Estimates for ideal, clean interfaces

Q: What does estimated r2SCAN+rVV10 give for Fm-3m DyH2(111) on a Cmcm InI(001) substrate (remark: this method failed a lab check: work of separation)?
A: The work of separation is 0.77 J/m².

Q: What does estimated r2SCAN+rVV10 give for Pnma Sr2Sn(001) on a Cmc2_1 Bi2SiO5(110) substrate?
A: The work of separation is 1.92 J/m².

Q: What does estimated r2SCAN+rVV10 give for Pnma BiCuS2(001) on a P4/nmm LaCuOSe(102) substrate?
A: The work of separation is 0.66 J/m².

Task: estimate the estimated r2SCAN+rVV10 result for P4mm BaTiO3(110) on a Fm-3m Rb2SnCl6(110) substrate.
Answer: work of separation 0.37 J/m²

Task: estimate the estimated r2SCAN+rVV10 result for R-3m RbTbS2(10-14) on a R-3m KPrO2(0001) substrate.
Answer: work of separation 0.45 J/m²

Q: What does estimated r2SCAN+rVV10 give for Aea2 Si2CN4(100) on F-43m BN(100)?
A: The work of separation is 1.97 J/m².

Q: What does estimated r2SCAN+rVV10 give for P4_12_12 SiO2(001) on a F-43m BeS(110) substrate?
A: The work of separation is 1.39 J/m².

Task: estimate the estimated r2SCAN+rVV10 result for Pmmn Cu3Sn(001) on an I-42d CdSiAs2(110) substrate (remark: this method failed a lab check: work of separation).
Answer: work of separation 1.15 J/m²

Task: estimate the estimated r2SCAN+rVV10 result for P-4m2 HgCdTe2(112) [zincblende (110)] on a P4/nmm BaHBr(001) substrate.
Answer: work of separation 0.2 J/m²

Task: estimate the estimated r2SCAN+rVV10 result for P6/mmm CoSn(0001) on a Pm-3m HfRu(110) substrate.
Answer: work of separation 4.35 J/m²

Q: What does estimated r2SCAN+rVV10 give for C2/m Pt3Si(10-1) on a Pa-3 CuS2(100) substrate?
A: The work of separation is 1.21 J/m².

Task: estimate the estimated r2SCAN+rVV10 result for P-62m TaN(10-11) on a P6/mmm LaGa2(0001) substrate.
Answer: work of separation 2.45 J/m²

Q: What does estimated r2SCAN+rVV10 give for Pm-3m TbHg(100) on a Pm-3m Sr3SnO(100) substrate?
A: The work of separation is 1.88 J/m².

Q: What does estimated r2SCAN+rVV10 give for Pna21 BeSiN2(100) on Cmc21 Si2N2O(100)?
A: The work of separation is 3.87 J/m².

Task: estimate the estimated r2SCAN+rVV10 result for P6_3/mmc Co(0001) on a Fddd BaAu2P4(001) substrate (remark: this method failed a lab check: work of separation).
Answer: work of separation 2.77 J/m²

Task: estimate the estimated r2SCAN+rVV10 result for Pnma Sb2S3(101) on a Fm-3m NaCl(100) substrate.
Answer: work of separation 0.2 J/m²

Q: What does estimated r2SCAN+rVV10 give for P6_3/mmc La(0001) on an I4_1/amd Sn(110) substrate?
A: The work of separation is 2.35 J/m².

Q: What does estimated r2SCAN+rVV10 give for I4_1md NbP(101) on a Pbam Pb3O4(100) substrate (remark: this method failed a lab check: work of separation)?
A: The work of separation is 2.79 J/m².

Q: What does estimated r2SCAN+rVV10 give for P4/nmm LaCuOS(102) on a Fm-3m BaO(100) substrate?
A: The work of separation is 0.97 J/m².

Q: What does estimated r2SCAN+rVV10 give for Pm-3m TmIn3(110) on a Pnma GdScO3(001) substrate (remark: this method failed a lab check: work of separation)?
A: The work of separation is 1.55 J/m².

Task: estimate the estimated r2SCAN+rVV10 result for I-42d ZnSnAs2(110) on a Fm-3m GeTe(110) substrate.
Answer: work of separation 0.79 J/m²

Task: estimate the estimated r2SCAN+rVV10 result for P-6m2 TaN(10-10) on Fm-3m YSe(100).
Answer: work of separation 1.88 J/m²

Q: What does estimated r2SCAN+rVV10 give for P4/mmm FePd(101) on a Pnma LaGaO3(110) substrate (remark: this method failed a lab check: work of separation)?
A: The work of separation is 1.21 J/m².

Q: What does estimated r2SCAN+rVV10 give for Pm-3m PdCu3(110) on P63/mmc Dy(0001)?
A: The work of separation is 3.65 J/m².

Task: estimate the estimated r2SCAN+rVV10 result for In(101) on MgWO4(−111) (wolframite structure) (remark: this method failed a lab check: a work of adhesion's change between two substrates).
Answer: work of separation 0.38 J/m²

Q: What does estimated r2SCAN+rVV10 give for Cmcm CaTi2O4(021) on a Pm-3m TiRe(110) substrate?
A: The work of separation is 3.89 J/m².

Q: What does estimated r2SCAN+rVV10 give for Pm-3m TiRe(100) on a R-3m SrCN2(01-12) substrate (remark: this method failed a lab check: work of separation)?
A: The work of separation is 1.36 J/m².

Task: estimate the estimated r2SCAN+rVV10 result for Tl(0001) bonded to rock salt-type KCl(110) (remark: this method failed a lab check: a work of adhesion's change between two substrates).
Answer: work of separation 0.33 J/m²

Q: What does estimated r2SCAN+rVV10 give for Pm-3m TiIr3(100) on a Pnma SrRuO3(010) substrate?
A: The work of separation is 5.03 J/m².

Q: What does estimated r2SCAN+rVV10 give for Pnma YF3(010) on a Pa-3 ZnSe2(110) substrate?
A: The work of separation is 0.32 J/m².

Q: What does estimated r2SCAN+rVV10 give for P6_3/mmc PdTe(10-11) on a Fm-3m Na2S(111) substrate (remark: this method failed a lab check: work of separation)?
A: The work of separation is 0.54 J/m².

Task: estimate the estimated r2SCAN+rVV10 result for P4/mmm TiAl(001) on I4/mcm Cr5B3(112).
Answer: work of separation 5.43 J/m²